Neural-network predictions for materials that may not exist (not calculations)

With ML-r2SCAN shifted to the HSE06 gap, we obtain for barium chromate(VI) (space group P21/c, no. 14) a long-wavelength index of refraction of 2.0.
With ML-r²SCAN, we obtain for K2La2O10Pd3 (space group I4/mmm, no. 139) a volume per atom of 13 A^3/atom.
With ML-r²SCAN, we obtain for C2Ca6MnN7 (space group P21212, no. 18) a predicted a_V (lowest direct gap) of 0.6 eV.
Calculations on NiSrAl4O8 (space group Imm2) with ML-r²SCAN yield a dimensionless Fröhlich coupling strength for electrons of 8.
Calculations on ClHN2Sr4 (space group R-3m, no. 166) with ML-r²SCAN yield a vibrational Helmholtz energy A_vib at 1000 K of -334 meV/atom.
Calculations on V5GaTe (space group P4/mmm) with ML-r²SCAN yield a reflectance (λ = 633 nm) of 55 %.
Calculations on Ag15Ge2IrPd4Zn8 (space group P4/mmm, no. 123) with ML-r²SCAN yield an interband contribution to ε_2 at 1.25 eV of 22.
With ML-r2SCAN+rVV10 shifted to the HSE06 gap, we obtain for Ba2Bi2Se5 (space group P-3m1, no. 164) an ordinary refractive index at 589 nm of 3.9.